Crystal; Symmetry; Case; Functional; Remark; Result
amorphous In0.3Ge0.12Te0.2S0.38; -; -; ML-r2SCAN with HSE06's shift; "a learned potential made the glass; this method failed a lab check"; estimated Tauc gap 1.0 eV
Ca2N–1L arsenene interface; -; -; ML-r2SCAN+rVV10 with HSE06 band edges; this method failed a lab check; electron barrier 0.6 eV
Co3Ni/a-ZrO2 gate stack; -; -; ML-r²SCAN; a learned potential made the glass; unrelaxed work of separation 1.9 J/m²
orthorhombic Li4PoO4; Cmcm; neutral V_O, μ_O at the O-rich limit; ML-r²SCAN; -; formation energy 3.1 eV
NaP3; Imm2; (110) surface, from the bulk band edges; ML-HSE06; -; ionization energy 4.5 eV
Nb3Co/a-ZrO2 gate stack; -; -; ML-r²SCAN; "a learned potential made the glass; this method failed a lab check"; effective work function 3.9 eV
orthorhombic Sr2CaPd3O6; Fmmm; -; ML-HSE06; -; estimated band gap 2.9 eV
cubic Fe5Co3Ni2Ge5; F-43m; (1 1 0) surface plane; an ML model of the study of adsorption in HSE06 (starting from r2SCAN's structures); -; adsorption energy of H by HSE06 -0.8 eV
trigonal Ga4Sb3Se4; P312; -; ML-r²SCAN; -; electronic permittivity by r2SCAN 9
junction between GaAs0.4375Sb0.5625 and AlAs on InP(001); -; -; ML-HSE06+SOC; this method failed a lab check; hole barrier from the first layer into the second 0.9 eV
beta-W; -; cobalt dissolved at low concentration; ML-r²SCAN; -; heat of solution from its element 0.8 eV
TiW(110) [Fd-3m] [bcc (110)] on LiI(111) [Fm-3m], fit 2; -; -; ML-r2SCAN+rVV10 with HSE06 band edges; this method failed a lab check; electron barrier 1.8 eV
Pt3Si in contact with Cd2SeTe(110); -; -; ML-r²SCAN; -; interface energy 0.8 J/m²
amorphous Si0.45Ta0.32Mg0.23O1.93; -; -; an ML model of a learned potential; -; density 4.3 g/cm³
orthorhombic Y2LaPdGa4; Amm2; -; ML-r²SCAN; -; plasma frequency 2.8 eV
Er(OH)Se; P213; -; ML-r2SCAN+rVV10; -; bulk modulus 77 GPa
Pt(001) on a MoSi2(110) substrate; -; -; ML-r2SCAN+rVV10; this method failed a lab check; work of separation 4.9 J/m²
orthorhombic TlTaSiO5; Cmme; -; ML-r²SCAN; -; mean electron effective mass 1.0 m_e
cubic CaTi2Sn; Fm-3m; -; ML-r²SCAN; -; plasma frequency 1.9 eV
amorphous TiScOxNy (Ti:Sc = 57:43, O:N = 50:50); -; -; ML-r2SCAN with HSE06's shift; "a learned potential made the glass; this method failed a lab check"; estimated Tauc gap 3.1 eV
Ba0.5Pb0.5HfO3/Ca0.5Pb0.5SnO3 on BaSn0.25Ge0.75O3(001); -; -; an ML model of a dielectric-dependent hybrid+SOC; this method failed a lab check; hole barrier from the first layer into the second -0.1 eV
Tl dissolved in Co (hcp) at 600 K; -; -; ML-r²SCAN; -; free energy of segregation to grain boundaries -0.8 eV
Al3Sc(111) on HfO2(100) (polar orthorhombic hafnia structure); -; -; ML-r2SCAN+rVV10 with HSE06 band edges; -; electron barrier 1.6 eV
amorphous Zr0.64Zn0.16Se0.2; -; -; ML-r2SCAN+rVV10; a learned potential made the glass; Young's modulus 89 GPa
rhombohedral LaPtCaTe2; R-3m; -; ML-HSE06; -; estimated band gap 0.0 eV
amorphous Cu91Al9 oxynitride with 62% N; -; -; ML-r2SCAN with HSE06's shift; "a learned potential made the glass; this method failed a lab check"; estimated Tauc gap 2.3 eV
KLaF4; Pnma; -; ML-HSE06; -; estimated band gap 9.4 eV
tetragonal CuVWO6; P-421m; -; ML-r²SCAN; -; formation energy -2.0 eV/atom
monoclinic GaTaO4; P2/c; F_O, at the allowed chemical potentials that minimize its formation energy; ML-r2SCAN with HSE06 band edges; further charges may be stable; formation energy with Fermi level in mid gap -0.6 eV
interface between a-Ca0.9Ti0.1O1.55 and GaN; -; -; ML-r2SCAN with hybrid band edges; "a learned potential made the glass; this method failed a lab check"; electron barrier 1.6 eV
NbAl3 in contact with H-terminated diamond(111); -; -; ML-r²SCAN; -; interface energy 0.8 J/m²
P42/mnm SnO2(100) on F-43m NbFeSb(110); -; -; ML-r2SCAN+rVV10; this method failed a lab check; work of separation 2.6 J/m²